Rough figures, taken from calculations and perturbed at random.

Question: For B substituting for Ge or Si at the Si/Si0.75Ge0.25(001) interface (1.66×10¹⁴ cm⁻²) (remark: the alloy is an ordered stand-in), what is the partition energy (inside Si less inside Si0.75Ge0.25) in approximate HSE06? Answer: 0.2 eV.
With the approximate r²SCAN functional, the partition energy (inside In0.5Al0.5P less inside In0.5Ga0.5P) for B replacing Al, Ga or In at the interface of In0.5Al0.5P grown on (001) In0.5Ga0.5P (1.55×10¹⁴ cm⁻²) works out to 0.13 eV.
Checked the approximate r²SCAN partition energy (inside Ge less inside Si) for N in place of Ge or Si at the interface of Ge on Si(001) (1.69×10¹⁴ per cm²) (remark: another sort of site lies lower) and got 0.42 eV.
Note on Zn replacing Ga or In at the interface of In0.5Ga0.5As grown on InP(001) (1.43×10¹⁴ cm⁻²): partition energy (inside In0.5Ga0.5As less inside InP) with approximate r²SCAN is -0.24 eV.
We consider F in an interfacial interstitial site of the GaP/Si(001) heterostructure (1.69×10¹⁴ cm⁻²), for which the approximate r²SCAN partition energy (inside GaP less inside Si) is about 0.04 eV.
With approximate r²SCAN, the partition energy (inside In0.5Ga0.5As less inside InP) for C replacing As or P at the interface of In0.5Ga0.5As grown on InP(001) (1.43×10¹⁴ cm⁻²) is -0.31 eV.
Approximate r²SCAN | bismuth occupying the arsenic site at the boundary between the Al0.25Ga0.75As layer and the underlying GaAs(001) (1.56×10¹⁴ cm⁻²) | partition energy (inside Al0.25Ga0.75As less inside GaAs) | 0.11 eV
As for substitutional Tl on Ge or Si sites at the Si0.5Ge0.5/Ge(001) interface (1.55×10¹⁴ cm⁻²) (remark: the alloy is an ordered stand-in), the partition energy (inside Si0.5Ge0.5 less inside Ge) with approximate HSE06 comes out at 0.3 eV.
Question: For lead substituted for germanium or silicon at the interface of Ge grown on Si(110) (1.59×10¹⁴ cm⁻²), what is the partition energy (inside Ge less inside Si) in approximate r²SCAN? Answer: about 0.13 eV.
If approximate HSE06 is used for Pb in place of Ge or Si at the interface of Ge on Si(111) (1.95×10¹⁴ per cm²), the resulting partition energy (inside Ge less inside Si) is 0.0 eV.
Approximate r²SCAN predicts the partition energy (inside Al0.25Ga0.75As less inside GaAs) for Ge in place of Al or Ga at the interface of Al0.25Ga0.75As on GaAs(001) (1.56×10¹⁴ per cm²) to be about 0.1 eV.
At the approximate r²SCAN level, the partition energy (inside AlAs less inside GaAs) for H as an interstitial at the interface of AlAs on GaAs(001) (1.56×10¹⁴ per cm²) (remark: a nearly equal site gives another shift) is about -0.16 eV.
In the approximate r²SCAN description of interstitial Cu at the In0.5Al0.5As/In0.5Ga0.5As(001) interface (1.44×10¹⁴ cm⁻²), the partition energy (inside In0.5Al0.5As less inside In0.5Ga0.5As) is 0.2 eV.
The partition energy (inside Al0.25Ga0.75As less inside GaAs) for Fe replacing Al or Ga at the interface of Al0.25Ga0.75As grown on GaAs(001) (1.56×10¹⁴ cm⁻²), according to approximate HSE06, is -0.1 eV.
The partition energy (inside In0.5Al0.5As less inside In0.5Ga0.5As) that approximate HSE06 assigns to O in place of As at the interface of In0.5Al0.5As on In0.5Ga0.5As(001) (1.44×10¹⁴ per cm²) is -1.05 eV.
For reference, the approximate HSE06 partition energy (inside Al0.5Ga0.5As less inside GaAs) for H as an interstitial at the interface of Al0.5Ga0.5As on GaAs(001) (1.56×10¹⁴ per cm²) is about -0.1 eV.
